Estimates, from a fitted model

Recall: the ML-estimated Debye temperature θ_D of Te<sub>2</sub>Pt<sub>0.06</sub>Ni<sub>0.94</sub> is 211 K. Recall: the ML-estimated Debye temperature θ_D of Al<sub>0.89</sub>Zn<sub>0.11</sub> is 437 K. Recall: the ML-estimated Debye temperature θ_D of Ce2N3 (I-43d) is 287 K.